Surrogate-model predictions

1. hexagonal PtSb(10-10) covered by orthorhombic YSi(001): ML-estimated r2SCAN+rVV10 work of separation 2.04 J/m²
2. LiTaO3(11−20) (lithium niobate structure)–Al(001) interface: ML-estimated r2SCAN+rVV10 (remark: this method failed a lab check: a work of adhesion's change between two substrates) work of separation 1.17 J/m²
3. LaScO3(100) (orthorhombic perovskite structure)–CuPd(110) interface: ML-estimated r2SCAN+rVV10 (remark: this method failed a lab check: a work of adhesion's change between two substrates) work of separation 1.34 J/m²
4. rhombohedral PdCoO2(01-12) covered by C11b TaNi2(001): ML-estimated r2SCAN+rVV10 work of separation 2.83 J/m²
5. cubic Cs2TeBr6(111) covered by hexagonal Pt2B(0001): ML-estimated r2SCAN+rVV10 (remark: this method failed a lab check: work of separation) work of separation 0.6 J/m²
6. rhombohedral SrCN2(01-12) covered by hexagonal Si3N4(10-10): ML-estimated r2SCAN+rVV10 work of separation 1.46 J/m²
7. α-Tl(10-10) covered by A15 Nb3Au(100): ML-estimated r2SCAN+rVV10 work of separation 1.96 J/m²
8. P63mc CdSe(11-20) on R-3 BaSnF6(10-10): ML-estimated r2SCAN+rVV10 work of separation 0.37 J/m²